Predictions of a model fitted to DFT for known or invented materials (not simulated directly)

ordered Mg0.75Cd0.25Se in Pmn21 was studied in ML-HSE, where its estimated band gap Eg equals 3.2 eV.

Zr4NbP7 in C2/m was studied in ML-HSE, where its estimated band gap Eg equals 0.0 eV.

Zr2(BO4)(PO4) in I-4 was studied in ML-HSE, where its estimated band gap Eg equals 5.2 eV.

NaHfAg4Br9 in P21 was studied in ML-HSE, where its estimated band gap Eg equals 3.3 eV.